Estimated by a model fitted to DFT

Within ML-HSE06, a single As atom replacing Hf directly beside the Y_Hf substitutional defect in polar orthorhombic HfO2 is found to have a complex binding energy with E_F at the host's own trapped hole's level of 0.26 eV.